Surrogate-model predictions

At the estimated r2SCAN+rVV10 level, the hexagonal CaAgAs(10-10)/cubic BaF2(111) interface shows an interface separation energy of 0.83 J/m2.
At the estimated r2SCAN+rVV10 level, P21/m Ta2Se3(10-1) on P-31c Ti3O(10-10) shows an interface separation energy of 1.85 J/m2.
At the estimated r2SCAN+rVV10 level, the face-centered cubic Al(110)/rhombohedral KHoS2(10-14) interface (remark: this method failed a lab check: work of separation) shows an interface separation energy of 0.89 J/m2.
According to estimated r2SCAN+rVV10, P63/mmc Hf(10-11) on Fm-3m Ac(110) has an interface separation energy of 2.19 J/m2.